A fitted model's guesses for materials that may not exist.

Crystal, Space group, Case, Method, Remark, Result
C4H7I2NS2, "Cc, #9", -, ML-r2SCAN+rVV10, -, electron effective mass 4 m₀
Ba3Ca on amorphous SiO2, -, -, ML-r²SCAN, a learned potential made the glass, rigid work of separation 3.1 J/m2
GeSi4H2, "P-3m1, #164", -, ML-HSE, -, predicted bandgap 1.3 eV
amorphous HfSiO4 covered by crystalline V3LaN4, -, -, ML-r²SCAN, a learned potential made the glass; this method failed a lab check, effective metal work function 3.9 eV
BiPO4, I41/amd, "(101) surface, from the bulk band edges", ML-HSE, -, valence band maximum below the vacuum level 6.7 eV
TiFeO3, "R-3, #148", -, ML-r2SCAN+rVV10, without LO-TO splitting, highest-frequency Γ mode without LO–TO splitting 672 cm⁻¹
Al0.6875Ga0.3125P0.625Sb0.375/Ga0.625Al0.375As heterostructure on GaAs(001), -, -, ML-HSE06 + SOC, this method failed a lab check, CBM of the second layer relative to the first layer 0.2 eV
Ca2TiSnSi2O10, "P-1, #2", temp. 300 K, ML-r²SCAN, -, κL (isotopically pure) 3.1 W m-1 K-1
W2Co3B5, P-6m2, -, ML-r²SCAN, -, formation energy -0.2 eV per atom
PtCr8Te20, "C2/m, #12", -, ML-HSE, -, predicted bandgap 0.0 eV
Ir3Pd13Mg16 (001), "P2/m, #10", -, ML-RPBE, -, RPBE adsorption energy of S -1.3 eV
Fr2AcLaMn2Se6, P21, -, ML-r2SCAN+rVV10, -, compression modulus 30 GPa
diamond (110)–Ti5Si3 interface, -, -, ML-r²SCAN, -, γ_int 3.4 J/m2
Li2Mn3Ga2Te8, F222, (010) surface, an ML model of the study of adsorption in HSE06 (starting from r2SCAN+rVV10's structures), -, adsorption energy E_ads of O at the HSE06 level 1.2 eV
Ra2InTaO6 (210), "Fm-3m, #225", -, ML-r²SCAN, -, valence band maximum below the vacuum level 4.6 eV
FrAgPtAu, "Amm2, #38", -, ML-HSE, -, predicted bandgap 0.0 eV
amorphous Sb22Ga10Ge6S45Se17, -, -, ML-r2SCAN+D3, a learned potential made the glass, ΔEf -0.3 eV per atom
W3MoSb8, "P3m1, #156", -, ML-r²SCAN, -, modulus of elasticity in shear 67 GPa
FrCuF5, "C2/c, #15", -, ML-r2SCAN and HSE06, -, εs 8
In5As3Se3, "Cm, #8", "neutral In vacancy defect, in the indium-rich limit", ML-r2SCAN+rVV10, -, E_f 3.2 eV
CaCdSe2, "Pmn21, #31", -, ML-r2SCAN+rVV10, -, electron effective mass 0.23 m₀
YRuGaSi2, I-4m2, -, ML-r²SCAN, -, modulus of elasticity in shear 70 GPa
KAsO3, Pbcm, -, ML-r²SCAN, without LO-TO splitting, highest-frequency Γ mode without LO–TO splitting 984 cm⁻¹
TiMnGe, Pnma, (101) surface, ML-r²SCAN, -, surface energy σ 1.9 J/m2
Li4Mn5Zn12Fe15Cu4, Pmmm, -, ML-r²SCAN, -, compression modulus 106 GPa
wurtzite-stannite Cu2CdSiSe4, -, "substitutional Cr impurity at the Cu site, in the growth regime where the defect forms most readily", ML-r2SCAN with HSE06 band edges, further charges may be stable, defect formation enthalpy with the Fermi energy at midgap 1.4 eV
CdBeSe2, I-42d, interstitial Cd, ML-r2SCAN+rVV10 with HSE06 band edges, further charges may be stable, (+1/0) CTL above the VBM 2.2 eV
a-Al0.73La0.16Si0.11O1.555, -, -, ML-r²SCAN, a learned potential made the glass, ΔEf -3.2 eV per atom
Co8Ge, "I4/mmm, #139", -, ML-GGA-PBEsol, -, bulk resistivity at room temperature 8 μΩ·cm
CuSF, "P-1, #2", -, ML-r²SCAN, -, Drude plasma energy ħΩ_p 2.0 eV
monolayer WS2 on AuIn2(111), -, -, ML-r2SCAN+rVV10 with HSE06 band edges, this method failed a lab check, Ec − EF at the interface 0.6 eV
monolayer ZrS2 on TiSe2, -, -, ML-r2SCAN+rVV10, -, unrelaxed W_sep 0.3 J/m2